# Output of a DFT surrogate for possibly hypothetical materials (not simulated directly)

formula, space group, method, elastic constant (C11) [GPa]
ThPd2Sn2, I4/mmm, ML-r²SCAN, 158